Task: estimate the ML-r2SCAN result for amorphous Hf87Al13 oxide (remark: a learned potential made the glass).
Answer: DC dielectric constant 18.0

Task: estimate the ML-r2SCAN result for amorphous Hf55Mo45 oxynitride with 60% N (remark: a learned potential made the glass).
Answer: DC dielectric constant 25.6

Task: estimate the ML-r2SCAN result for a-AlHfOxNy (Al:Hf = 66:34, O:N = 80:20) (remark: a learned potential made the glass).
Answer: DC dielectric constant 13.1

Task: estimate the ML-r2SCAN result for amorphous Zr44Ti32Hf24 oxide (remark: a learned potential made the glass).
Answer: DC dielectric constant 23.9

Task: estimate the ML-r2SCAN result for amorphous As76Ge24 oxide (remark: a learned potential made the glass).
Answer: DC dielectric constant 7.9

Q: What does ML-r2SCAN give for a-In₀.₇₉Ti₀.₂₁O₁.₆₀₅ (remark: a learned potential made the glass)?
A: The DC dielectric constant is 18.7.

Q: What does ML-r2SCAN give for amorphous Te50Se50 (remark: a learned potential made the glass)?
A: The DC dielectric constant is 23.7.

Q: What does ML-r2SCAN give for a-YSrOxNy (Y:Sr = 92:8, O:N = 79:21) (remark: a learned potential made the glass)?
A: The DC dielectric constant is 19.3.

Q: What does ML-r2SCAN give for a-Al₀.₄₁In₀.₄Sn₀.₁₁Si₀.₀₈O₁.₅₉₅ (remark: a learned potential made the glass)?
A: The DC dielectric constant is 11.7.

Q: What does ML-r2SCAN give for amorphous Te75Ti25 oxide (remark: a learned potential made the glass)?
A: The DC dielectric constant is 24.1.

Q: What does ML-r2SCAN give for a-Al₀.₄₂Ti₀.₃₆Nb₀.₂₂O₁.₉ (remark: a learned potential made the glass)?
A: The DC dielectric constant is 18.2.

Task: estimate the ML-r2SCAN result for a-Sr₀.₅₃Mg₀.₄₁Ba₀.₀₆O (remark: a learned potential made the glass).
Answer: DC dielectric constant 13.1

Q: What does ML-r2SCAN give for amorphous Ta56Ag37Al7 oxide (remark: a learned potential made the glass)?
A: The DC dielectric constant is 19.1.

Task: estimate the ML-r2SCAN result for a-Ta₀.₄₃Si₀.₃₇Ba₀.₂O₂.₀₁₅ (remark: a learned potential made the glass).
Answer: DC dielectric constant 11.2

Q: What does ML-r2SCAN give for amorphous Zn63Si22W15 oxide (remark: a learned potential made the glass)?
A: The DC dielectric constant is 10.4.

Q: What does ML-r2SCAN give for amorphous Si70Ge22La8 oxide (remark: a learned potential made the glass)?
A: The DC dielectric constant is 5.37.

Task: estimate the ML-r2SCAN result for a-Y₀.₄₇Si₀.₄₂Ba₀.₁₁O₁.₆₅₅ (remark: a learned potential made the glass).
Answer: DC dielectric constant 11.8

Q: What does ML-r2SCAN give for a-La₀.₅₃Zr₀.₂₈Ti₀.₁₉O₁.₇₃₅ (remark: a learned potential made the glass)?
A: The DC dielectric constant is 24.5.

Task: estimate the ML-r2SCAN result for amorphous Sr60Si21In19 oxide (remark: a learned potential made the glass).
Answer: DC dielectric constant 12.3

Task: estimate the ML-r2SCAN result for amorphous Mg66Hf34 oxynitride with 22% N (remark: a learned potential made the glass).
Answer: DC dielectric constant 14.9

Task: estimate the ML-r2SCAN result for a-Al₀.₆₉Ti₀.₂₆W₀.₀₅O₁.₇₀₅ (remark: a learned potential made the glass).
Answer: DC dielectric constant 12.8

Q: What does ML-r2SCAN give for a-Ta₀.₇₃Zn₀.₂W₀.₀₇O₂.₂₃₅ (remark: a learned potential made the glass)?
A: The DC dielectric constant is 17.9.

Task: estimate the ML-r2SCAN result for a-YAlOxNy (Y:Al = 61:39, O:N = 44:56) (remark: a learned potential made the glass).
Answer: DC dielectric constant 17.6

Q: What does ML-r2SCAN give for a-In₀.₁₃Sb₀.₂₈S₀.₅₉ (remark: a learned potential made the glass)?
A: The DC dielectric constant is 22.9.